Predictions of a model fitted to DFT for known or invented materials

Calculations on a film of magnesium silicide (110) on scandium fluoride (110), coincidence cell 2 with ML-r2SCAN+rVV10 (remark: this method failed a lab check) yield a W_sep of 1.16 J m⁻².
With ML-r²SCAN, we obtain for a (100) slab of cubic Y3Ti12MnC16 [Im-3m] a surface energy σ of 1.47 J m⁻².
Calculations on a (100) slab of monoclinic BeCN2 [P2_1/c] with ML-r²SCAN yield a surface energy σ of 0.28 J m⁻².
Calculations on Si–As–Te–S glass (29 at.% Si, 22 at.% As, 45 at.% Te and 4 at.% S) with ML-r2SCAN+D3 (remark: a learned potential made the glass) yield a form. energy of 0.01 eV per atom.
Calculations on Ti4SnC2As [P-6m2] with ML-r²SCAN yield a heat of formation of -0.92 eV per atom.
With ML-GGA-PBEsol, we obtain for the (010) surface of Sr2ZnMoO6 [P21/c] an IP of 6.01 eV.
With ML-HSE, we obtain for interstitial cadmium (Cd_i) in trigonal CdSnTe2 [P3m1] (remark: further charges may be stable) a trap level E_t − E_v (+/0) of 0.89 eV.
Calculations on the (10-11) surface of SrMg2P2 [P-3m1] (from the bulk band edges) with ML-r2SCAN+rVV10 yield an IP of 3.89 eV.
Calculations on Sr3Sb on amorphous SiO2 with ML-r²SCAN (remark: a learned potential made the glass) yield a W_sep (unrelaxed) of 2.74 J m⁻².
Calculations on monoclinic Ta3Nb2W4 [C2/m] with ML-r²SCAN yield a shear modulus of 77 GPa.
With ML-r2SCAN+rVV10, we obtain for monoclinic C17H17NO5 [P2_1] a shear modulus of 5.5 GPa.
Calculations on a zinc telluride/In0.3125Al0.375Ga0.3125Sb heterostructure, coherently strained to (001)-oriented Al0.625Ga0.375Sb with ML-HSE06 + spin-orbit coupling (remark: this method failed a lab check) yield a valence band offset E_v(ZnTe) − E_v(In0.3125Al0.375Ga0.3125Sb) of -0.64 eV.
Calculations on the (01-1) surface of Cs4In2S5 [P-1] with ML-r2SCAN+rVV10 yield an IP of 3.93 eV.
With ML-HSE06 + spin-orbit coupling, we obtain for an AlxGa1−xN (x = 0.6875)/InxGa1−xN (x = 0.1875) heterostructure, coherently strained to (0001)-oriented AlN (remark: this method failed a lab check) a conduction band offset E_c(In0.1875Ga0.8125N) − E_c(Al0.6875Ga0.3125N) of -1.43 eV.
Calculations on Ca dissolved in Mo at 450 K with ML-r²SCAN yield a grain boundary segregation free energy of -1.51 eV.
With ML-HSE, we obtain for monoclinic ordered Hf0.25Zr0.75Cu [Cm] a predicted bandgap energy of 0.00 eV.
Calculations on a SrxPb1−xTiO3 (x = 0.5)/KTaxNb1−xO3 (x = 0.5) heterostructure, coherently strained to (001)-oriented NaTa0.25Nb0.75O3 with an ML model of a dielectric-dependent hybrid + spin-orbit coupling (remark: this method failed a lab check) yield a valence band offset E_v(Sr0.5Pb0.5TiO3) − E_v(KTa0.5Nb0.5O3) of 1.30 eV.
With ML-r2SCAN+rVV10, we obtain for the (100) surface of KTlPdBr4 [Pmmm] an IP of 5.58 eV.
Calculations on silicon on the arsenic site (Si_As) in monoclinic ZnSiAs2 [P2_1/m] (in the growth that favours it most) with ML-r2SCAN with HSE06 band edges (remark: further charges may be stable) yield a formation energy ΔE_f with the Fermi level at the center of the bandgap of 0.67 eV.
With ML-r²SCAN, we obtain for tetragonal Ba4SnTi3O12 [P4/m] a conduction-band effective mass of 0.96 m_0.
With ML-r²SCAN, we obtain for Na on GaN(000-1) an interfacial energy γ of 1.44 J m⁻².
With ML-r2SCAN+rVV10 with HSE06 band edges, we obtain for a tantalum diarsenide (20-1)/yttrium scandate (100) Schottky contact (remark: this method failed a lab check) an n-type Schottky barrier height of 2.82 eV.
With ML-r²SCAN, we obtain for a (010) slab of orthorhombic Y2Zn3In [Fmmm] a surface energy σ of 1.36 J m⁻².
With ML-r²SCAN, we obtain for monoclinic AcHfF7 [C2/m] a high-frequency dielectric constant of 2.19.